Rough figures, taken from calculations and perturbed at random

Within approximate HSE, N_i–N_i in 4H-SiC (remark: the host may rearrange around N_i–N_i(+2); N_i can rearrange into a lower defect) is found to have a pair binding energy (N_i^{+1} + N_i^{+1} -> (N_i-N_i)^{+2}, isolated defects minus complex) of 4.08 eV.
Within approximate HSE, Ca_Hf–La_Hf in monoclinic HfO2 is found to have a pair binding energy (Ca_Hf^{-2} + La_Hf^{-1} -> (Ca_Hf-La_Hf)^{-3}, isolated defects minus complex) of -0.26 eV.
Si on B's site next to a vacancy of N in h-BN in P63/mmc was studied in approximate HSE, where its pair binding energy (Si_B^{+1} + V_N^{0} -> (Si_B-V_N)^{+1}, isolated defects minus complex) equals 2.69 eV.
Within approximate HSE, Al_Si–F_O in Si2N2O in Cmc2_1 is found to have a pair binding energy (Al_Si^{-1} + F_O^{-1} -> (Al_Si-F_O)^{-2}, isolated defects minus complex) of 0.02 eV.
Within approximate HSE, Ge_Ga–Sn_Ga in β-Ga2O3 is found to have a pair binding energy (neutral defects, isolated defects minus complex) of -0.44 eV.
Ca_Al–Sc_Al in 2H-AlN was studied in approximate HSE, where its pair binding energy (Ca_Al^{0} + Sc_Al^{0} -> (Ca_Al-Sc_Al)^{0}, isolated defects minus complex) equals 0.08 eV.
Hf_La–V_La in hexagonal La2O3 was studied in approximate HSE (remark: the host may rearrange around v_La(-1)), where its pair binding energy (Hf_La^{+1} + V_La^{-1} -> (Hf_La-V_La)^{0}, isolated defects minus complex) equals 0.77 eV.
Si_Zr–F_i in monoclinic ZrO2 in P2_1/c was studied in approximate HSE (remark: the host may rearrange around Si_Zr–F_i(0); Si_Zr–F_i can rearrange into a lower defect; the host may rearrange around F_i(0); F_i can rearrange into a lower defect), where its pair binding energy (neutral defects, isolated defects minus complex) equals 0.77 eV.
F_O–V_O in rutile SnO2 in P4_2/mnm was studied in approximate HSE, where its pair binding energy (F_O^{+1} + V_O^{+2} -> (F_O-V_O)^{+3}, isolated defects minus complex) equals -0.37 eV.
V_Te–H_i in cubic CdTe was studied in approximate HSE, where its pair binding energy (p-type limit, EF = Ev, isolated defects minus complex) equals -0.33 eV.
Within approximate HSE, Al_Si–Mg_Si in α-quartz SiO2 in P3_221 is found to have a pair binding energy (Al_Si^{-1} + Mg_Si^{-1} -> (Al_Si-Mg_Si)^{-2}, isolated defects minus complex) of -0.5 eV.
Within approximate HSE, Si on Ga's site next to a vacancy of Ga in InGaZnO4 in P2/m (an ordered alloy) (remark: the host may rearrange around Si_Ga–v_Ga(+1); Si_Ga–v_Ga can rearrange into a lower defect; the host may rearrange around v_Ga(0); v_Ga can rearrange into a lower defect) is found to have a pair binding energy (Si_Ga^{+1} + V_Ga^{0} -> (Si_Ga-V_Ga)^{+1}, isolated defects minus complex) of 0.94 eV.
Sb_Si–O_i in zinc blende SiGe (ordered alloy structure) was studied in approximate HSE, where its pair binding energy (neutral defects, isolated defects minus complex) equals -0.35 eV.
C_N–C_Si in beta-Si3N4 in P6_3/m was studied in approximate HSE, where its pair binding energy (C_N^{-1} + C_Si^{-2} -> (C_N-C_Si)^{-3}, isolated defects minus complex) equals 0.24 eV.
P_Si–P_Si in zircon-type ZrSiO4 was studied in approximate HSE, where its pair binding energy (p-type limit, EF = Ev, isolated defects minus complex) equals -0.17 eV.
O_As–V_Al in zinc blende AlAs in F-43m was studied in approximate HSE (remark: v_Al can rearrange into a lower defect), where its pair binding energy (EF = Ev + Eg/2, isolated defects minus complex) equals 2.3 eV.
Within approximate HSE, F_O–F_O in rutile TiO2 (remark: sensitive to the host's soft mode) is found to have a pair binding energy (Fermi level at the host's own trapped electron's level, isolated defects minus complex) of 0.29 eV.
Hf on Al's site next to Mg on Al's site in α-Al2O3 in R-3c was studied in approximate HSE, where its pair binding energy (Hf_Al^{0} + Mg_Al^{-1} -> (Hf_Al-Mg_Al)^{-1}, isolated defects minus complex) equals 0.12 eV.
Within approximate HSE, Si on Ge's site next to a vacancy of Ge in rutile GeO2 in P42/mnm (remark: Si_Ge–v_Ge(-4) may not be converged; Si_Ge–v_Ge can rearrange into a lower defect; v_Ge(-4) may not be converged; v_Ge can rearrange into a lower defect) is found to have a pair binding energy (Si_Ge^{0} + V_Ge^{-4} -> (Si_Ge-V_Ge)^{-4}, isolated defects minus complex) of 0.31 eV.
Within approximate HSE, Ca on Ga's site next to Sc on Ga's site in wurtzite GaN in P63mc is found to have a pair binding energy (Ca_Ga^{+1} + Sc_Ga^{0} -> (Ca_Ga-Sc_Ga)^{+1}, isolated defects minus complex) of -0.02 eV.
Ga_Si–C_i in diamond cubic Si was studied in approximate HSE, where its pair binding energy (Ga_Si^{-1} + C_i^{0} -> (Ga_Si-C_i)^{-1}, isolated defects minus complex) equals 0.05 eV.
Sr_Hf–W_Hf in HfZrO4 in Pc (ordered alloy structure) was studied in approximate HSE (remark: the host may rearrange around Sr_Hf–W_Hf(+3); the host may rearrange around Sr_Hf(+1)), where its pair binding energy (Sr_Hf^{+1} + W_Hf^{+2} -> (Sr_Hf-W_Hf)^{+3}, isolated defects minus complex) equals -0.13 eV.
Within approximate HSE, V_C–H_i in C in Fd-3m (remark: v_C–H_i(-3) may not be converged) is found to have a pair binding energy (V_C^{-2} + H_i^{-1} -> (V_C-H_i)^{-3}, isolated defects minus complex) of 4.97 eV.
Sc_Mg–Ti_Mg in rock salt MgO was studied in approximate HSE, where its pair binding energy (Sc_Mg^{+1} + Ti_Mg^{+1} -> (Sc_Mg-Ti_Mg)^{+2}, isolated defects minus complex) equals -0.71 eV.
V_Ga–H_i in zinc blende GaAs was studied in approximate HSE (remark: v_Ga–H_i can rearrange into a lower defect; v_Ga can rearrange into a lower defect), where its pair binding energy (V_Ga^{-2} + H_i^{+1} -> (V_Ga-H_i)^{-1}, isolated defects minus complex) equals 2.2 eV.
La_Ca–La_Ca in fluorite CaF2 was studied in approximate HSE, where its pair binding energy (neutral defects, isolated defects minus complex) equals 1.09 eV.
Al on Ge's site next to interstitial F in diamond-cubic Ge in Fd-3m was studied in approximate HSE, where its pair binding energy (p-type limit, EF = Ev, isolated defects minus complex) equals 1.02 eV.